Estimates, from a fitted model

For each compound: ML-estimated bulk modulus [GPa]; ML-estimated Debye temperature θ_D [kelvin]; ML-estimated Young's modulus [GPa]
Mo4CrN3 = 338, 535, 374
MnAsSe3 = 32.6, 195, 43.9
TiLu3N = 95, 277, 148
S2N3 (No. 194) = 9.2, 200, 13.9
Sr0.55Ca0.45Fe2As2 = 66, 267, 88
VCe3 (No. 221) = 30.8, 146, 39.2
Ca0.1Sr1.9MgSi2O7 = 103, 511, 120
NH4As4S6Cl = 16.7, 212, 22.8
Ni5Ba (No. 191) = 107, 320, 129
Fe2WSe4 = 41.0, 202, 62
Nb0.7V0.3Cl5 = 10.7, 172, 18.1
SnCuBi2O6 = 101, 318, 123
Ba2NaSi3HO9 = 61, 396, 82
LaV2 = 68, 180, 46.2
CrZnS = 83, 342, 107
CuCN2H3 = 16.4, 277, 22.9
Mn3Cu0.31Ni0.69N0.93 = 131, 424, 204
PdNiFe2Rb2F14 = 37.6, 292, 55
LaCu = 47.5, 170, 39.8
TmNaF4 (No. 88) = 73, 354, 81
Pm-3m CaO3Os = 194, 420, 182
Al0.45Fe0.55O2H = 151, 708, 217
Be4Ge2O9H2 = 78, 627, 149
Zn2CdAgF7 = 82, 302, 69
ReScBa2N6 (No. 225) = 104, 340, 136
GaIO (No. 59) = 32.0, 206, 45.5
WTi3 = 135, 235, 82
SbCl4F = 8.8, 140, 12.9
Sm2Ge2O7 = 139, 439, 154
KNaO = 40.5, 369, 51
Tl1.9Cd0.1Mn2O7 = 204, 379, 175
Si0.99Al0.01O2 = 41.8, 582, 91